At the ML-r2SCAN level, paired Si-on-Ni and Ni-on-Si antisites in NiSi5 (space group No. 140) (charge: 0) shows an antisite pair formation energy (nearby sites) of 1.8 eV.
According to ML-r2SCAN, paired N-on-Be and Be-on-N antisites in BeCeLaN3 (space group No. 151) (charge: 0) has an antisite pair formation energy (nearby sites) of 4.2 eV.